A fitted model's guesses (not simulated directly):

| Compound | Symmetry | Functional | Plasma frequency [eV] |
|---|---|---|---|
| tetragonal Sr7MgSc12In4 | P4/mmm, No. 123 | ML-r2SCAN | 1.5 |
| rhombohedral Ba3Pt8Tl | R3m, No. 160 | ML-r2SCAN | 3.3 |
| cubic Ti8V4Fe3Os | Fm-3m, No. 225 | ML-r2SCAN | 2.9 |
| hexagonal Zr3NiPtPdCu3 | P-6, No. 174 | ML-r2SCAN | 3.3 |